Estimates, from a fitted model

ML-estimated volume per atom V₀ [Å³ per atom]
Ca7CuIr2O12 | 12.4
Sr3Ni2As4H10O20 | 10.9
GdAlH6 | 9.1
P10H8Ag2O2Pt (space group No. 15) | 14.9
MoF2 | 13.8
NaH5C6SBr2O4 | 13.6
Na2Be2Zn2Si3S11 | 20
GdScTe3 (space group No. 62) | 30
FeGaH5 | 8.7
BH4V6O2F3 | 9.1
Tl3Cs2Br5 (space group Pnma) | 38
CuK2P | 26
Mo3NdO12Rb3 | 18.4
In2O2F3 | 12.6
Cs2LiGa4F15 | 14.3
Rb2TcW3O12 | 14.9